compound	space group	system	method	remark	(0/−1) thermodynamic transition level above the valence band edge [eV]
YP5	P21/m	O on P's site	ML-r²SCAN with HSE06 band edges	further charges may be stable	0.6
Mg₂VN₃	Cmc2₁	substitutional nickel on the vanadium site	ML-r²SCAN with HSE06 band edges	further charges may be stable	1.8
Cu2AlBSe4	I-4	C on Se's site	ML-r²SCAN with HSE06 band edges	further charges may be stable	0.4
KNi2SnTe2O8	P21	O vacancy	ML-r²SCAN with HSE06 band edges	further charges may be stable	2.4
LiAl₃GeSb₂	Imm2	vacant antimony site	ML-DD-RSH-CAM	further charges may be stable	0.7
MgBeSe₂	I4̄2d	selenium antisite on the magnesium site	ML-DFT-HSE06	further charges may be stable	2.3
K₂La₄O₄Te₃	I4/mmm	vacant potassium site	ML-DFT-HSE06	further charges may be stable	0.1
Ba₃CaTe₃S	R3c	substitutional nitrogen on the sulfur site	ML-r²SCAN+rVV10 with HSE06 band edges	further charges may be stable	1.0
K₂Y₇Th₇Ti₄As₇O₂₃	P1̄	vacant oxygen site	ML-r²SCAN with HSE06 band edges	further charges may be stable	1.0
Ga₄SnSb₂Se	I4̄	vacant tin site	ML-DFT-HSE06	further charges may be stable	0.3
Na₂Pd₃Se₄	Fddd	vacant sodium site	ML-DFT-HSE06	further charges may be stable	0.1
Ga7Se10	R32	Bi on Se's site	ML-r²SCAN+rVV10 with HSE06 band edges	further charges may be stable	1.1
CaAlAsSe	R3m	vacant arsenic site	ML-DFT-HSE06	further charges may be stable	1.7
silicon carbide (SiC)	R3m	substitutional phosphorus on the silicon site	ML-r²SCAN with HSE06 band edges	further charges may be stable	3.1
Zn2SiS4	Pnma	In on Si's site	ML-r²SCAN with HSE06 band edges	further charges may be stable	0.8
RbNa₂ScSi₆O₁₅	Imma	vacant sodium site	ML-DD-RSH-CAM	further charges may be stable	2.9
NaGeSi₂As₃	C2/m	germanium antisite on the sodium site	ML-r²SCAN+rVV10 with HSE06 band edges	further charges may be stable	1.1
copper(I) thiocyanate (CuSCN)	R3m	substitutional chlorine on the sulfur site	ML-r²SCAN with HSE06 band edges	further charges may be stable	0.9
Ag₂MgSnSe₃S	Cm	vacant selenium site	ML-DFT-HSE06	further charges may be stable	1.2
Ba₃SrCu₈Te₈	Pm	substitutional manganese on the strontium site	ML-r²SCAN with HSE06 band edges	further charges may be stable	0.9
MgZn₃S₄	P4̄3m	substitutional lithium on the zinc site	ML-r²SCAN with HSE06 band edges	further charges may be stable	0.5
K₅CuAs₂	P6₃/mmc	arsenic self-interstitial	ML-r²SCAN+rVV10 with HSE06 band edges	further charges may be stable	0.7
thulium(III) sulfide (Tm₂S₃)	P2₁/m	thulium antisite on the sulfur site	ML-DD-RSH-CAM	further charges may be stable; 4f levels left out	2.7
Er3CuSnS7	P63	Ni on Sn's site	ML-DFT-HSE06	further charges may be stable; 4f levels left out	0.3
Hf₃TiS₈	R3̄m	substitutional iron on the hafnium site	ML-r²SCAN+rVV10 with HSE06 band edges	further charges may be stable	0.4
Ag2InAlTe4	P2221	V on In's site	ML-DFT-HSE06	further charges may be stable	0.9
half-Heusler ZrCoBi	-	substitutional tin on the bismuth site	ML-r²SCAN with HSE06 band edges	further charges may be stable	0.1
BaAg2GeSe4	I222	Cr on Ge's site	ML-r²SCAN+rVV10 with HSE06 band edges	further charges may be stable	0.3
silicon arsenide (SiAs)	C2/m	substitutional carbon on the arsenic site	ML-r²SCAN+rVV10 with HSE06 band edges	further charges may be stable	0.3
Li₂CdSnTe₄	I4̄2m	vacant tin site	ML-DFT-HSE06	further charges may be stable	1.4
ZnCd2Te3	P4mm	S on Te's site	ML-r²SCAN+rVV10 with HSE06 band edges	further charges may be stable	2.0
Te₂SeO₇	Pmn2₁	substitutional carbon on the oxygen site	ML-DFT-HSE06	further charges may be stable	2.5